Output of a DFT surrogate for known or invented materials (not calculations).

- a-Zn–B–C (51 at.% Zn, 30 at.% B and 19 at.% C, 1.954 g/cc): ML-r²SCAN+rVV10 (remark: a learned potential made the glass) E_form 0.3 eV/atom
- a-Si0.64B0.36Ox: ML-r²SCAN+rVV10 (remark: a learned potential made the glass) E_form -2.8 eV/atom
- amorphous Si84Ni11Ba5 oxynitride with 93% N: ML-r²SCAN+rVV10 (remark: a learned potential made the glass) E_form -1.2 eV/atom
- a-Sn–Ge–As (41 at.% Sn, 39 at.% Ge and 20 at.% As): ML-r²SCAN+rVV10 (remark: a learned potential made the glass) E_form 0.1 eV/atom
- amorphous Al59Ni41 oxide: ML-r²SCAN+rVV10 (remark: a learned potential made the glass) E_form -2.7 eV/atom
- K–Ti amorphous alloy (74 at.% K and 26 at.% Ti): ML-r²SCAN+rVV10 (remark: a learned potential made the glass) E_form 0.0 eV/atom
- a-Hf-Lu-O-N (cation ratio Hf:Lu = 80:20, N/(N+O) = 0.07): ML-r²SCAN+rVV10 (remark: a learned potential made the glass) E_form -3.6 eV/atom
- a-Ti0.37Si0.33B0.3Ox: ML-r²SCAN+rVV10 (remark: a learned potential made the glass) E_form -2.9 eV/atom
- a-Si0.58Ca0.3Ba0.12Ox: ML-r²SCAN+rVV10 (remark: a learned potential made the glass) E_form -3.2 eV/atom
- a-Ge–As–Te (16 at.% Ge, 41 at.% As and 43 at.% Te): ML-r²SCAN+rVV10 (remark: a learned potential made the glass) E_form 0.1 eV/atom
- a-Ge–Te–Se (53 at.% Ge, 22 at.% Te and 25 at.% Se): ML-r²SCAN+rVV10 (remark: a learned potential made the glass) E_form 0.0 eV/atom
- a-Si-Zr-O-N (cation ratio Si:Zr = 97:3, N/(N+O) = 0.22): ML-r²SCAN+rVV10 (remark: a learned potential made the glass) E_form -2.5 eV/atom
- a-La0.67Nb0.33Ox: ML-r²SCAN+rVV10 (remark: a learned potential made the glass) E_form -3.5 eV/atom
- amorphous B80Si12La8 oxide: ML-r²SCAN+rVV10 (remark: a learned potential made the glass) E_form -2.7 eV/atom
- a-Si0.473B0.451N0.077:H (9 at.% H, 2.268 g/cc): ML-r²SCAN+rVV10 (remark: a learned potential made the glass) E_form 0.1 eV/atom
- a-In–Ge–Se (37 at.% In, 15 at.% Ge and 48 at.% Se): ML-r²SCAN+rVV10 (remark: a learned potential made the glass) E_form -0.4 eV/atom
- amorphous tin titanium silicon oxide (Si/(Sn+Ti+Si) = 0.13, Ti/(Sn+Ti+Si) = 0.12): ML-r²SCAN+rVV10 (remark: a learned potential made the glass) E_form -2.0 eV/atom
- amorphous Al76Pb24 oxide: ML-r²SCAN+rVV10 (remark: a learned potential made the glass) E_form -2.8 eV/atom
- a-As–B–Te–Se (2 at.% As, 6 at.% B, 7 at.% Te and 85 at.% Se): ML-r²SCAN+rVV10 (remark: a learned potential made the glass) E_form 0.0 eV/atom
- amorphous Sb15Ge9Se76: ML-r²SCAN+rVV10 (remark: a learned potential made the glass) E_form -0.1 eV/atom
- Co–Si amorphous alloy (78 at.% Co and 22 at.% Si): ML-DFT (r2SCAN) (remark: a learned potential made the glass) E_form -0.1 eV/atom
- amorphous Si69O31 at 2.671 g/cm³: ML-r²SCAN+rVV10 (remark: a learned potential made the glass) E_form -0.8 eV/atom
- amorphous C32Zr35Ta20O13 at 2.639 g/cm³: ML-r²SCAN+rVV10 (remark: a learned potential made the glass) E_form -0.8 eV/atom
- a-Ga–Ge–S (15 at.% Ga, 17 at.% Ge and 68 at.% S): ML-r²SCAN+rVV10 (remark: a learned potential made the glass) E_form -0.4 eV/atom